A fitted model's guesses for possibly hypothetical materials:

1. LiSrN (Pmc21): ML-r2SCAN meta-GGA stiffness coefficient c44 24.3 GPa
2. CsHf4Ag2GePt (Cmmm): ML-r2SCAN meta-GGA estimated band-gap energy (incl. SOC) 0.00 eV